# Surrogate-model predictions for known or invented materials (not simulated directly)

compound	symmetry	system	functional	result
RhSbS	#29	-	ML-DFT-r2SCAN	elastic stiffness C33 268 GPa
SrGeMoO6	P-31m	at 300 K	ML-DFT-r2SCAN	lattice component of thermal conductivity (κ_l) 3.8 W m⁻¹ K⁻¹
Ca5FeSi4Sn3Ir4	#123	-	ML-DFT-r2SCAN	v_l 4.61 km s⁻¹
Sr7AgGa5Te15	#159	-	ML-r²SCAN + spin-orbit coupling	r2SCAN E_g w/ SOC 0.94 eV
perovskite GdCrO3	-	-	ML-r²SCAN+U	lowest energy among non-FM spin configurations, referenced to FM -23 meV per magnetic atom
Ba2AgSc3Ge4	#115	-	ML-DFT-r2SCAN	formation energy with SOC -0.69 eV atom⁻¹
Al2CS	#92	-	ML-DFT-r2SCAN	Young's modulus 177 GPa
Sr8IrGa2	#12	-	ML-DFT-r2SCAN	cohesive energy of the solid 2.65 eV atom⁻¹
Ba3ScNi12Pb	#44	-	ML-DFT-r2SCAN	saturation magnetisation μ_0M_s 0.129 T
Ba3Fe3SbSi2O14	P321	at 300 K	ML-r²SCAN+U	constant-volume heat capacity 2.12 MJ/(m³ K)
Zr4RhP	#124	-	ML-DFT-r2SCAN	width of the largest phonon bandgap 13 1/cm
Hf2Fe3Sc	#194	-	ML-DFT-r2SCAN	N(E_F) including spin-orbit coupling 0.518 per eV per atom
Pm-3m PrB6(111) on I-43m Ca4Al6O13(100)	-	-	ML-r²SCAN+rVV10	dipole-induced potential shift at the interface 1.81 eV
SnSO	#14	-	ML-r²SCAN+rVV10	electron effective mass along the c axis 0.284 m₀
BaIn2Ge6As2	#164	-	ML-DFT-r2SCAN	density of states at the Fermi level 0.0222 per eV per atom
Cr3Ni7Ir3Ru21	#187	-	ML-DFT-r2SCAN	width of the largest phonon bandgap 0 1/cm